Neural-network predictions for possibly hypothetical materials.

When Ag₃PO₄ [P4̄2₁c] is calculated with ML-r²SCAN, the E_form is -1.2 eV atom⁻¹.
When the Sn₂₀Te₇Se₂₁(201) surface [C2/m] is calculated with ML-r²SCAN, the work function is 4.9 eV.
We ran ML-r²SCAN+rVV10 on EuSbP [P4/nmm] and found that its E_form is -0.9 eV atom⁻¹.
We ran ML-r²SCAN on amorphous tantalum-niobium-phosphorus (81 at.% Ta, 12 at.% Nb and 7 at.% P) (remark: a learned potential made the glass) and found that its formation energy is 0.0 eV atom⁻¹.
When a nitrogen substitutional on oxygen (N_O) in SrCaO₂ (strontium calcium oxide) [I4₁/amd] is calculated with ML-r²SCAN with HSE06 band edges (remark: further charges may be stable), the (0/1−) CTL above the VBM is 2.6 eV.
We ran ML-r²SCAN on PaGe [Fm-3m] and found that its estimated band gap is 0.0 eV.
We ran ML-r²SCAN+rVV10 on amorphous La₂₂.₇Al₁₀.₅Zr₇.₃O₅₀N₉.₅ (remark: a learned potential made the glass) and found that its formation energy is -3.2 eV atom⁻¹.
When Cs₂LiAlH₆ (cesium lithium aluminum hydride) [P3̄m1] is calculated with ML-HSE, the estimated band gap is 3.7 eV.
We ran ML-r²SCAN+rVV10 on amorphous (Hf₀.₄₈Si₀.₃Ge₀.₂₂)O₂ (remark: a learned potential made the glass) and found that its Young's modulus (Y) is 92 GPa.
We ran ML-r²SCAN+rVV10 on amorphous silicon-arsenic-tellurium (9 at.% Si, 54 at.% As and 37 at.% Te) (remark: a learned potential made the glass) and found that its formation energy is 0.1 eV atom⁻¹.
We ran ML-r²SCAN on the (110) surface of Ba2TiO4 [I4/mmm] and found that its ionisation energy is 5.3 eV.
We ran ML-r²SCAN on CoGa₃/ZnO(101̄0) and found that its interface energy E_int is 0.8 J m⁻².